A fitted model's guesses for materials that may not exist

1. monoclinic TaTe$_{2}$ (20$\bar{1}$)/tetragonal YSi$_{2}$ (001), coincidence cell 2: ML-r2SCAN+rVV10 (remark: this method failed a lab check) work of separation 0.51 J/m2
2. orthorhombic TiSi (110)/hexagonal MoTe$_{2}$ (0001): ML-r2SCAN+rVV10 (remark: this method failed a lab check) work of separation 0.66 J/m2